According to ML-r2SCAN+rVV10, CuLaSrTe₃ (Cmcm, No. 63) has an isotropic average of the lattice thermal conductivity tensor at 300 K without isotopic disorder (phonon Boltzmann equation, r2SCAN meta-GGA) of 1.14 W m-1 K-1.

According to ML-r2SCAN and HSE06, Ba₂MnP₂O₈ (C2/m, No. 12) has an ε(0) of 9.1.

At the ML-DFT-r2SCAN level, the Sr–Pb antisite pair in PbSrK₂O₄ (P2/m, No. 10) (charge: 0) shows a formation energy of a pair of neighbouring anti-site defects of 1.13 eV.

At the ML-r2SCAN+rVV10 level, PtFCl₃ (Cc, No. 9) shows a formation energy of -0.83 eV atom⁻¹.

At the ML-DFT-r2SCAN level, V₇Mg₅ (P1̄, No. 2) shows a plasma frequency of 2.01 eV.

According to ML-r2SCAN+rVV10 with HSE06 band edges, a Cl antisite on the O site in WCrMgCl₄O₅ (I4̄m2, No. 119) (remark: further charges may be stable) has an ε(+/0) − E_v of 1.55 eV.

According to ML-r2SCAN on a learned potential's paths, migration of the Sc vacancy in MoSc₆O₁₂ (R3̄, No. 148) (ion charge: 3, path: the easiest) has a migration energy of 2.18 eV.

At the ML-DFT-r2SCAN level, IrEuGe₂ (Cmcm, No. 63) shows an elastic shear modulus of 34.3 GPa.

At the ML model of a dielectric-dependent hybrid with spin–orbit coupling level, a SrSn₀.₅Hf₀.₅O₃/SrZrO₃ heterostructure, pseudomorphic on LSAT(001) (remark: this method failed a lab check) shows a conduction-band offset (second layer minus the first layer) of -0.92 eV.

At the ML-DFT-r2SCAN level, CuLaGe₃ (I4mm, No. 107) shows a formation energy of -0.45 eV atom⁻¹.

According to ML-r2SCAN+rVV10, C₁₈H₁₄O₂S₂ (P1̄, No. 2) has a formation energy of -0.06 eV atom⁻¹.

At the ML-r2SCAN+rVV10 level, Pd₂Cs₃F₆ (P4/mmm, No. 123) shows a bulk modulus B_0 of 35.5 GPa.